Predictions of a model fitted to DFT for materials that may not exist (not calculations).

Crystal; Functional; Remark; Density [g/cm³]
amorphous Ni₀.₆Al₀.₂₂P₀.₁₈ alloy; ML-DFT-r2SCAN; a learned potential made the glass; 6.7
amorphous Ni₀.₃₇Ta₀.₃₅B₀.₂₈ alloy; ML-DFT-r2SCAN; a learned potential made the glass; 12.4
a-Sn₀.₅₃Mg₀.₃₆Al₀.₁₁O₁.₅₈₅; ML-r²SCAN+rVV10; a learned potential made the glass; 5.3
amorphous Si81Y19 oxynitride with 63% N; ML-r²SCAN+rVV10; a learned potential made the glass; 3.4
amorphous Al45As19Se36; ML-r²SCAN+rVV10; a learned potential made the glass; 3.9
amorphous Bi45Ta43Al12 oxide; ML-r²SCAN+rVV10; a learned potential made the glass; 7.9
amorphous Ta63Zr23Si14 oxide; ML-r²SCAN+rVV10; a learned potential made the glass; 6.4
amorphous Ga7Se69Ti24; ML-r²SCAN+rVV10; a learned potential made the glass; 4.4
a-Hf₀.₇₉Ge₀.₂₁O₂; ML-r²SCAN+rVV10; a learned potential made the glass; 8.4
a-Ta₀.₂₉La₀.₂₈Zr₀.₂₆Al₀.₁₇O₁.₉₂; ML-r²SCAN+rVV10; a learned potential made the glass; 6.3
amorphous Fe52Si48 oxide; ML-r²SCAN+rVV10; a learned potential made the glass; 3.3
amorphous Ta67Si16Al13Y4 oxide; ML-r²SCAN+rVV10; a learned potential made the glass; 6.2
a-Nb₀.₆₄La₀.₂Al₀.₁₆O₂.₁₄; ML-r²SCAN+rVV10; a learned potential made the glass; 4.8
amorphous Ni₀.₄₉Fe₀.₂₃P₀.₂₈ alloy; ML-DFT-r2SCAN; a learned potential made the glass; 7.4
amorphous La72Hf23Nb5 oxide; ML-r²SCAN+rVV10; a learned potential made the glass; 6.9
amorphous Mg35Y32Ni19Te14 oxide; ML-r²SCAN+rVV10; a learned potential made the glass; 4.8